Rough figures, taken from calculations and perturbed at random.

Note that the approximate HSE06 (0/-) CTL below the CBM for Hf on Ge's site next to a vacancy of Ge in alpha-quartz GeO2 (P3121) is about 2.53 eV.
For a calcium atom occupying a hafnium lattice site complexed with a strontium atom occupying a hafnium lattice site in monoclinic HfO$_{2}$ (remark: the host may rearrange around Ca_Hf–Sr_Hf(0); the host may rearrange around Ca_Hf–Sr_Hf(-1)), the (0/-) CTL below the CBM expected from approximate HSE06 is 4.72 eV.
In the approximate HSE06 description of sulfur on a lattice site complexed with silicon on a lattice site in diamond-cubic Ge, the (2+/+) CTL below the CBM is about 0.37 eV.
Approximate HSE06 predicts the (2+/+) CTL below the CBM for a germanium atom occupying a silicon lattice site complexed with a sulfur atom occupying a carbon lattice site in 4H-CSi to be 0.6 eV.
System: B on N's site next to C on N's site in h-BN (P63/mmc) (remark: B_N–C_N(+3) may not be converged); functional: approximate HSE06; (3+/+) CTL below the CBM: about 5.74 eV.
Checked the approximate HSE06 (2-/4-) CTL below the CBM for a magnesium atom occupying a zirconium lattice site complexed with a magnesium atom occupying a zirconium lattice site in monoclinic O$_{2}$Zr (No. 14) and got 3.7 eV.
The value we adopt for the approximate HSE06 (+/-) CTL below the CBM of an indium atom occupying a hafnium lattice site complexed with the oxygen vacancy in monoclinic HfO$_{2}$ (No. 14) is 2.5 eV.
The predicted (0/-) CTL below the CBM for Au on Si's site next to Sn on Si's site in diamond cubic Si (Fd-3m), using approximate HSE06, is 0.55 eV.
Here the (+/0) CTL below the CBM for a nitrogen atom occupying an oxygen lattice site complexed with a phosphorus atom occupying a silicon lattice site in O$_{4}$SiZr (No. 141) is given by approximate HSE06 as 4.97 eV.
This section concerns Ga on Zr's site next to N on O's site in monoclinic ZrO2 (P21/c), whose (4+/3+) CTL below the CBM in approximate HSE06 is 3.96 eV.
